formula, symmetry, case, method, enthalpy of solution from the pure element [eV]
zirconium, P6/mmm, dilute Al impurity, ML-r2SCAN, -0.75